MoCr5 (21-30) surface in P-3m1 by ML-r2SCAN+rVV10 -> surface energy γ 3.15 J/m²
titanium aluminide/AlGaN2(000-1) interface by ML-r2SCAN with HSE06 band edges (remark: this method failed a lab check) -> n-type Schottky barrier 1.09 eV
Cu2NiTh (0001) surface in R-3m by ML-DFT-r2SCAN -> workfunction 3.03 eV
nickel disilicide (110)/CaMg2Sb2(0001) contact by ML-r2SCAN+rVV10 with HSE06 band edges (remark: this method failed a lab check) -> n-type Schottky barrier 0.91 eV
Ga4GeAs2Te (110) surface in I-42m, from the bulk band edges by ML-DFT-HSE06 -> valence band maximum below the vacuum level 5.14 eV
hafnium(0001)/barium stannate (100) contact by ML-r2SCAN+rVV10 with HSE06 band edges (remark: this method failed a lab check) -> n-type Schottky barrier -0.83 eV
Ru2Si/c-BN(001) interface by ML-DFT-r2SCAN -> specific interface energy γi 4.30 J/m²
Li2Cu in P21 by ML-DFT-PBEsol -> bulk modulus K 32.5 GPa